Machine-learning estimates for possibly hypothetical materials:

non-crystalline Te-Sb-Al-S (32 at.% Sb, 24 at.% Al and 9 at.% S, balance Te); ML-r²SCAN (remark: a learned potential made the glass); static dielectric constant: 23
non-crystalline titanium silicon aluminum oxide (Si/(Ti+Si+Al) = 0.2, Al/(Ti+Si+Al) = 0.18); ML-r²SCAN (remark: a learned potential made the glass); static dielectric constant: 16
non-crystalline indium tin silicon titanium oxide (Sn/(In+Sn+Si+Ti) = 0.32, Si/(In+Sn+Si+Ti) = 0.22, Ti/(In+Sn+Si+Ti) = 0.06); ML-r²SCAN (remark: a learned potential made the glass); static dielectric constant: 13
non-crystalline tin silicon gallium oxide (Si/(Sn+Si+Ga) = 0.15, Ga/(Sn+Si+Ga) = 0.14); ML-r²SCAN (remark: a learned potential made the glass); static dielectric constant: 13
non-crystalline SiAlYON (30 at.% Si, 4.2 at.% Al, 3.8 at.% Y, 42.2 at.% O and 19.8 at.% N); ML-r²SCAN (remark: a learned potential made the glass); static dielectric constant: 7.1
non-crystalline Ge-S-Te (37 at.% S and 22 at.% Te, balance Ge); ML-r²SCAN (remark: a learned potential made the glass); static dielectric constant: 15
non-crystalline phosphorus hafnium silicon oxide (P0.8Hf0.15Si0.05O2.4); ML-r²SCAN (remark: a learned potential made the glass); static dielectric constant: 5.7
non-crystalline SiZrON (31.5 at.% Si, 6.5 at.% Zr, 34.1 at.% O and 27.9 at.% N); ML-r²SCAN (remark: a learned potential made the glass); static dielectric constant: 8
non-crystalline Se-Ga-Te (18 at.% Ga and 4 at.% Te, balance Se); ML-r²SCAN (remark: a learned potential made the glass); static dielectric constant: 12
amorphous Te57Sr37Sc6 oxide; ML-r²SCAN (remark: a learned potential made the glass); static dielectric constant: 14
non-crystalline S-Se-Sb (35 at.% Se and 25 at.% Sb, balance S); ML-r²SCAN (remark: a learned potential made the glass); static dielectric constant: 16
non-crystalline tellurium phosphorus oxide (Te0.85P0.15O2.075); ML-r²SCAN (remark: a learned potential made the glass); static dielectric constant: 22
amorphous Zr86Zn14 oxide; ML-r²SCAN (remark: a learned potential made the glass); static dielectric constant: 23
amorphous Sb32Ge38Ti30; ML-r²SCAN (remark: a learned potential made the glass); static dielectric constant: 25
non-crystalline AlZrON (42.5 at.% Al, 1.8 at.% Zr, 32.9 at.% O and 22.9 at.% N); ML-r²SCAN (remark: a learned potential made the glass); static dielectric constant: 10
non-crystalline Te-Ge-O (cation ratio Te:Ge = 70:30); ML-r²SCAN (remark: a learned potential made the glass); static dielectric constant: 16
non-crystalline germanium zirconium tantalum silicon oxide (Zr/(Ge+Zr+Ta+Si) = 0.26, Ta/(Ge+Zr+Ta+Si) = 0.17, Si/(Ge+Zr+Ta+Si) = 0.09); ML-r²SCAN (remark: a learned potential made the glass); static dielectric constant: 11
non-crystalline tantalum aluminum phosphorus silicon oxide (Al/(Ta+Al+P+Si) = 0.36, P/(Ta+Al+P+Si) = 0.14, Si/(Ta+Al+P+Si) = 0.09); ML-r²SCAN (remark: a learned potential made the glass); static dielectric constant: 9
amorphous Ti59W41 oxide; ML-r²SCAN (remark: a learned potential made the glass); static dielectric constant: 19
non-crystalline AlBON (24.4 at.% Al, 18.4 at.% B, 43.5 at.% O and 13.7 at.% N); ML-r²SCAN (remark: a learned potential made the glass); static dielectric constant: 7.1
non-crystalline S-Ga-Ge (20 at.% Ga and 15 at.% Ge, balance S); ML-r²SCAN (remark: a learned potential made the glass); static dielectric constant: 8
non-crystalline zinc tin germanium indium oxide (Sn/(Zn+Sn+Ge+In) = 0.3, Ge/(Zn+Sn+Ge+In) = 0.2, In/(Zn+Sn+Ge+In) = 0.06); ML-r²SCAN (remark: a learned potential made the glass); static dielectric constant: 13
amorphous Ni87Te7N6 oxide; ML-r²SCAN (remark: a learned potential made the glass); static dielectric constant: 13
amorphous Ta56Co23Hf13Ge8 oxide; ML-r²SCAN (remark: a learned potential made the glass); static dielectric constant: 16